amorphous Sb67Ga12S21; ML-r²SCAN+rVV10 (remark: a learned potential made the glass); Young modulus 35 GPa
Mg5Be3Zn2S10 (magnesium beryllium zinc sulfide) (P6_3/mmc); an ML model of a calculation of effective masses (r²SCAN on HSE06's structure, without spin-orbit coupling); average hole effective mass 1.3 m₀
TlRu(PO4)2 (C2/m); ML-HSE; predicted electronic band gap 1.8 eV
TbGeH2(130) surface (Cmcm); ML-r²SCAN; surface formation energy 0.8 J/m2